Predictions of a model fitted to DFT for real and hypothetical materials (not first-principles results)

When a v_Pd center in Rb3PdH5 (P4/mbm) is calculated with ML-r²SCAN with HSE06 band edges (remark: further charges may be stable), the (1+/0) thermodynamic transition level above the valence band edge is 2.04 eV.